Estimates for ideal, clean interfaces

cubic RuAl (110) on top of cubic AcH2 (111) by estimated r2SCAN+rVV10 → work of separation per unit area 2.43 J/m^2
P21212 Pd7Se4(010) on Pnma BaI2(100) by estimated r2SCAN+rVV10 (remark: this method failed a lab check: work of separation) → work of separation per unit area 0.65 J/m^2
interface between Nb (110) and ZnTiO3 (0001) by estimated r2SCAN+rVV10 (remark: this method failed a lab check: a work of adhesion's change between two substrates) → interface separation energy 1.67 J/m^2
C2/c Ta2O5(110) on Fdd2 PtF4(010) by estimated r2SCAN+rVV10 → work of separation per unit area 0.85 J/m^2
cubic ScS (100) on top of half-Heusler VFeSb (100) by estimated r2SCAN+rVV10 (remark: this method failed a lab check: work of separation) → work of separation per unit area 1.74 J/m^2
cubic BeS (110) on top of orthorhombic Pb2OClF (010) by estimated r2SCAN+rVV10 → work of separation per unit area 0.37 J/m^2
P63/mmc V2AlC(0001) on Fd-3m C(100) by estimated r2SCAN+rVV10 (remark: this method failed a lab check: work of separation) → work of separation per unit area 5.64 J/m^2
hexagonal Pt2Si3 (0001) on top of monoclinic LuTaO4 (010) by estimated r2SCAN+rVV10 (remark: this method failed a lab check: work of separation) → work of separation per unit area 1 J/m^2